ML-r²SCAN predicts that Tb$_{3}$Cd$_{3}$BiPd$_{5}$Pt$_{4}$ (No. 1) has a bulk modulus B$_{0}$ of 125 GPa.